A machine-learned model estimated all of the following values to approximate the stated functional; they are not calculations or measurements. Some random noise has been added.

For reference, the estimated HSE06 binding energy (positive if bound) for neutral pair from neutral constituents for a complex of tantalum in an interstitial position and substitutional gallium in Si-I is 1.6 eV.
Q: What is the estimated r2SCAN+rVV10 relaxed separation work (lower of the values for leaving the impurity on the film or on the substrate) for platinum(001)/lithium niobate (11-20) with an amount of N equivalent to 0.18 ML between film and substrate (remark: this method failed a lab check: a work of adhesion's change between two substrates)? A: 0.9 J m-2.
The pairing energy (neutral defects, energy cost of separating the pair) that estimated HSE06 assigns to Ag on Zr's site next to C on Zr's site in ZrSiO4 (I41/amd) is 1.7 eV.
In the estimated HSE06 description of diamond cubic Si containing interstitial Mn attached to the vacancy-centred B2V cluster, the attachment energy (one extra neutral interstitial joining a neutral cluster, positive if bound) is 3.38 eV.
Our estimated r2SCAN estimate of the work of separation (relaxed, with the impurity staying on whichever surface gives the lower energy) for the platinum(001)/lithium niobate (11-20) interface after the addition of C at 1/4 monolayer coverage (remark: not checked against measurements) is 0.3 J m-2.
For reference, the estimated HSE06 binding energy Eb (> 0 is attractive) for neutral defects for the Te(O)-N(O) complex in wurtzite beryllium oxide is 3.0 eV.
The estimated HSE06 prediction for the binding energy E<sub>b</sub> (energy cost of separating the pair) for neutral pair from neutral constituents of fluorine in an interstitial position adjacent to arsenic on the oxygen site in bixbyite indium sesquioxide is 1.27 eV.
For interstitial W held at the vacancy-centred In2V cluster in α-Ge, the estimated HSE06 trapping energy (energy released when the neutral cluster binds one more neutral interstitial) is about 2.2 eV.
In this work, the relaxed work of separation (impurity left on the energetically preferred surface) for the rhodium(111)/O-ended PdCoO<sub>2</sub>(0001) interface with S at 0.71 monolayer coverage (remark: this method has passed no lab check, and failed one on pairs that react) at the estimated r2SCAN+rVV10 level is 0.46 J m-2.
Evaluating the binding energy (positive if they attract) (between neutral defects) for the Na_Ti–Co_i center in antiferrodistortive SrTiO3 with estimated HSE06 gives 4.0 eV.
Question: For the titanium/silicon(001) interface with Te on a host lattice site (remark: an idealized interface), what is the dopant segregation energy (positive if the dopant prefers the semiconductor interior to every interface site) in estimated r2SCAN? Answer: -2.0 eV.
